Estimated by a model fitted to DFT

wurtzite AlN, Si_Al substitutional defect directly beside Be at an interstitial site
functional: estimated HSE06
remark: shallow levels aren't counted
transition level above valence band (+1/-1): 5.02 eV

zinc-blende ZnSe [F-43m], nearest-neighbour configuration of Be at a site normally held by Zn and interstitial H
functional: ML-estimated HSE06
binding energy of the neutral pair: 0.29 eV

silicon, Bi on Si's site next to interstitial Mn
functional: surrogate HSE06
binding energy (attraction positive) for Bi_Si(+1) + Mn_i(0) → Bi_Si–Mn_i(+1): 0.17 eV

diamond, complex of Si in place of one C atom and a Cl interstitial
functional: ML-predicted HSE06
binding energy of the complex formed via Si_C(0) + Cl_i(-1) → Si_C–Cl_i(-1): 0.58 eV

rutile GeO2 [P42/mnm], P_O-Li_i complex
functional: ML-HSE06
binding energy (positive if they attract) (P_O(+5) + Li_i(+1) → P_O–Li_i(+6)): -1.12 eV

monoclinic ZrO2, empty Zr lattice site in the first coordination shell of the Sb-on-Zr substitution
functional: ML-predicted HSE06
binding energy of the complex formed via Sb_Zr(-1) + v_Zr(-4) → Sb_Zr–v_Zr(-5): -0.27 eV

Hf0.5Zr0.5O2 in hafnia's polar orthorhombic form, with Hf and Zr in alternate (001) planes, Be_Zr-Zr_Hf complex
functional: ML-HSE06
remark: shallow levels aren't counted
transition level above valence band (+1/0): 0.91 eV

diamond-cubic Ge [Fd-3m], first-neighbour pair formed by substitutional Zn on the Ge site and Br occupying one Ge site
functional: surrogate HSE06
remark: shallow levels aren't counted
energy of the 0/-1 transition below the conduction band bottom: 0.05 eV

zinc-blende BAs, Cu on B's site next to interstitial Li
functional: surrogate HSE06
neutral binding energy: 2.33 eV

HfO2 [Pca21], nearest-neighbor pair of an extra, interstitial Na atom and Sn at a Hf site
functional: estimated HSE06
remark: shallow levels aren't counted
ε(+1/-1) referenced to the valence band edge: 4.43 eV

wurtzite GaN [P63mc], phosphorus replacing a gallium atom next to a tantalum atom occupying a gallium site
functional: ML-estimated HSE06
binding energy of the pair in charge state +1: 0.8 eV

rock-salt MgO, Mg vacancy beside Mn substituting for Mg
functional: surrogate HSE06
binding energy (positive if they attract) (Mn_Mg(+1) + v_Mg(-2) → Mn_Mg–v_Mg(-1)): 1.23 eV

4H-SiC, 1NN complex of Na substituting for C with the Be_Si substitutional defect
functional: ML-HSE06
remark: shallow levels aren't counted
thermodynamic +1/0 level above the valence band: 1.21 eV

cubic Y2O3 [Ia-3], substitutional aluminum on the yttrium sublattice next to a tantalum atom occupying an yttrium site
functional: ML-estimated HSE06
E_B (neutral): 0.38 eV

InGaZnO4 [P2/m], O on Zn's site next to Y on Zn's site, an ordered alloy
functional: estimated HSE06
binding energy (positive if they attract) (O_Zn(0) + Y_Zn(+1) → O_Zn–Y_Zn(+1)): 0.68 eV

bixbyite In2O3, first-neighbour pair formed by Br on the O sublattice and a single Ti atom replacing In
functional: ML-estimated HSE06
neutral binding energy: -0.3 eV

c-BN, single Y atom replacing B in the first coordination shell of one Mg atom in place of a host B atom
functional: surrogate HSE06
E_B (neutral): 1.04 eV

zinc-blende ZnTe, Cr atom at an interstitial site with charge +1
functional: ML-r2SCAN
energy barrier for diffusion (excluding formation): 0.51 eV

zinc-blende GaP [F-43m], nearest-neighbor pair of a Cl atom at an interstitial site and a C atom occupying a P site
functional: estimated HSE06
fixed-charge binding energy (q = -1): 0.47 eV

θ-Al2O3, interstitial Sb atoms, q = +1
functional: ML-estimated r2SCAN
migration barrier: 0.48 eV

ZB InP, nearest-neighbor pair of a H_i interstitial and Ga in place of one P atom
functional: ML-estimated HSE06
complex binding energy for total charge +2: 0.38 eV

cubic Sc2O3 [Ia-3], extra Be atom between lattice sites as a nearest neighbour of an interstitial Co atom
functional: ML-predicted HSE06
remark: shallow levels aren't counted
thermodynamic charge transition level (+3/+2) from the valence band: 4.18 eV

bulk 2H-MoS2, As occupying one Mo site adjacent to Sn substituting for Mo
functional: estimated HSE06
binding energy of the 0 complex: 0.4 eV

zinc-blende GaSb, single W atom replacing Ga paired with a single Co interstitial at nearest-neighbour distance
functional: ML-HSE06
binding energy of the neutral pair: 0.59 eV

wurtzite ZnO [P63mc], Zr_Zn substitutional defect in the first coordination shell of substitutional Zr on the Zn site
functional: surrogate HSE06
binding energy (positive if they attract) (Zr_Zn(+2) + Zr_Zn(+2) + 2 e⁻ → Zr_Zn–Zr_Zn(+2)): -0.75 eV

β-Ga2O3, Li on Ga's site next to Sc on Ga's site
functional: ML-predicted HSE06
remark: shallow levels aren't counted
ε(-1/-2) − E_V: 1.64 eV

α-quartz SiO2, complex of a Cd atom occupying a Si site and Ge in place of one Si atom
functional: estimated HSE06
remark: shallow levels aren't counted
thermodynamic +1/0 level above the valence band: 0.59 eV

GaAs [F-43m], Cl on As moving with a neighbouring V_As in charge state +1, zinc-blende
functional: surrogate HSE06
migration energy: 2.63 eV

rhombohedral LiTaO3, Fe(i) with charge +3
functional: ML-r2SCAN
long-range migration barrier: 1.77 eV

Si2N2O [Cmc21], one Cr atom in an interstitial position and the Y-on-Si substitution side by side
functional: ML-predicted HSE06
remark: shallow levels aren't counted
thermodynamic charge transition level (0/-1) from the valence band: 4.45 eV

zinc-blende SiGe, nearest-neighbor pair of a nickel interstitial and substitutional bismuth on the silicon sublattice, an ordered alloy
functional: estimated HSE06
binding energy (positive if they attract) (Fermi level at the conduction band's bottom): 0.19 eV

bulk 2H-WS2, C on S's site next to Ge on W's site
functional: ML-predicted HSE06
remark: shallow levels aren't counted
location of ε(-1/-2) above the valence band edge: 0.83 eV